Task: estimate the ML-r2SCAN, quasi-harmonic to first order result for YNiB4 in Pbam, no. 55.
Answer: r²SCAN orientation-averaged coefficient of linear thermal expansion at 300 K 7.3 ppm/K